- Co<sub>7</sub>V<sub>7</sub>Al<sub>8</sub>TaMg (space group Imma, No. 74): ML-r2SCAN meta-GGA average interband contribution to Im(ε) in the 800–2500 nm range 42.5
- ScNi6Zn5 (space group P2/m): ML-r2SCAN meta-GGA average interband contribution to Im(ε) in the 800–2500 nm range 38.5
- In<sub>4</sub>AuCoY<sub>2</sub> (space group Amm2, No. 38): ML-r2SCAN meta-GGA average interband contribution to Im(ε) in the 800–2500 nm range 31.5
- Sr8Sn4Ge9Sb3Pd14 (space group P-4m2): ML-r2SCAN meta-GGA average interband contribution to Im(ε) in the 800–2500 nm range 33.3
- W2Ga3 (space group P21/m): ML-r2SCAN meta-GGA average interband contribution to Im(ε) in the 800–2500 nm range 26.4
- Ca2MgAg3 (space group P63/mmc): ML-r2SCAN meta-GGA average interband contribution to Im(ε) in the 800–2500 nm range 39.0
- Sn<sub>2</sub>Zn<sub>3</sub>PtSc<sub>3</sub> (space group P-62m, No. 189): ML-r2SCAN meta-GGA average interband contribution to Im(ε) in the 800–2500 nm range 26.0
- Pd<sub>2</sub>Ir<sub>2</sub>MoCu<sub>2</sub>Be (space group P-62m, No. 189): ML-r2SCAN meta-GGA average interband contribution to Im(ε) in the 800–2500 nm range 52.2